1. orthorhombic Cu6CsPd5 in No. 65: ML-DFT (r2SCAN) localised surface plasmon Q factor (−ε1/ε2) for 633 nm light 0.31
2. monoclinic Au4ScY in No. 12: ML-DFT (r2SCAN) localised surface plasmon Q factor (−ε1/ε2) for 633 nm light 0.02
3. orthorhombic As2Ni in No. 63: ML-DFT (r2SCAN) localised surface plasmon Q factor (−ε1/ε2) for 633 nm light 0.06
4. tetragonal Al4Pt5 in No. 139: ML-DFT (r2SCAN) localised surface plasmon Q factor (−ε1/ε2) for 633 nm light 0.23